Learned estimates of DFT results for known or invented materials (not first-principles results).

Task: estimate the ML-DFT (r2SCAN) result for amorphous S56Zr22Si17Zn5 oxide (remark: a learned potential made the glass).
Answer: static relative permittivity 7.3